compound  functional  remark  rigid work of separation [J m⁻²]
crystalline MoTiN$_{2}$ in contact with amorphous SiO$_{2}$  ML-DFT (r2SCAN)  a learned potential made the glass  0.83
AlSn in contact with amorphous ZrO$_{2}$  ML-DFT (r2SCAN)  a learned potential made the glass  1.61
largely disordered Tl on amorphous Al2O3  ML-DFT (r2SCAN)  a learned potential made the glass  0.32
largely disordered BeIr in contact with amorphous ZrO$_{2}$  ML-DFT (r2SCAN)  a learned potential made the glass  3.24
crystalline Cr3Al on amorphous Al2O3  ML-DFT (r2SCAN)  a learned potential made the glass  2.28
Co$_{3}$Re in contact with amorphous SiO$_{2}$  ML-DFT (r2SCAN)  a learned potential made the glass  1.02
Bi$_{3}$Cd in contact with amorphous Al$_{2}$O$_{3}$  ML-DFT (r2SCAN)  a learned potential made the glass  0.31
crystalline TaAlC$_{2}$ in contact with amorphous HfSiO$_{4}$, interfacial oxygen 2 nm⁻²  ML-DFT (r2SCAN)  a learned potential made the glass  2.12
Ca$_{3}$Ir in contact with amorphous HfSiO$_{4}$  ML-DFT (r2SCAN)  a learned potential made the glass  2.38
crystalline Mo$_{3}$IrN$_{4}$ in contact with amorphous ZrO$_{2}$, interfacial oxygen 4.5 nm⁻²  ML-DFT (r2SCAN)  a learned potential made the glass  3.68
MgIr in contact with amorphous HfO$_{2}$  ML-DFT (r2SCAN)  a learned potential made the glass  2.68
NiIr in contact with amorphous HfO$_{2}$, interfacial oxygen 4.5 nm⁻²  ML-DFT (r2SCAN)  a learned potential made the glass  2.30
largely disordered AlPd in contact with amorphous ZrO$_{2}$, interfacial oxygen 7 nm⁻²  ML-DFT (r2SCAN)  a learned potential made the glass  4.20
Al$_{3}$Ru in contact with amorphous HfO$_{2}$  ML-DFT (r2SCAN)  a learned potential made the glass  2.07
ZrPt in contact with amorphous SiO$_{2}$  ML-DFT (r2SCAN)  a learned potential made the glass  2.04
Ru$_{3}$Bi in contact with amorphous SiO$_{2}$  ML-DFT (r2SCAN)  a learned potential made the glass  0.05
crystalline Hf3YC4 on amorphous ZrO2  ML-DFT (r2SCAN)  a learned potential made the glass  4.18
crystalline Hf3WN4 on amorphous Al2O3  ML-DFT (r2SCAN)  a learned potential made the glass  1.05
largely disordered AgRe in contact with amorphous HfO$_{2}$, interfacial oxygen 2 nm⁻²  ML-DFT (r2SCAN)  a learned potential made the glass  1.86
crystalline HfN in contact with amorphous Al$_{2}$O$_{3}$, interfacial oxygen 7 nm⁻²  ML-DFT (r2SCAN)  a learned potential made the glass  4.82
Ba3Ni on amorphous ZrO2  ML-DFT (r2SCAN)  a learned potential made the glass  2.74
NiRh in contact with amorphous ZrO$_{2}$, interfacial oxygen 4.5 nm⁻²  ML-DFT (r2SCAN)  a learned potential made the glass  2.33
crystalline W$_{3}$AlN$_{4}$ in contact with amorphous ZrO$_{2}$, interfacial oxygen 7 nm⁻²  ML-DFT (r2SCAN)  a learned potential made the glass  4.62
largely disordered SrW in contact with amorphous ZrO$_{2}$  ML-DFT (r2SCAN)  a learned potential made the glass  3.50